Surrogate-model predictions

NiSb (10-10) (P63/mmc) deposited on Ca2Sn (001) (Pnma); ML-r2SCAN+rVV10 (remark: this method failed a lab check: work of separation); work of separation W_sep 1.5 J/m²
LuPd (100) (Pm-3m) deposited on ZrSi2 (001) (Cmcm); ML-r2SCAN+rVV10; work of separation W_sep 3 J/m²
SiO2 (100) (I-42d) deposited on TmNiSb (110) (F-43m); ML-r2SCAN+rVV10; work of separation W_sep 2.1 J/m²
Fe (110) (Im-3m) deposited on AlP (100) (F-43m); ML-r2SCAN+rVV10 (remark: this method failed a lab check: work of separation); work of separation W_sep 2.5 J/m²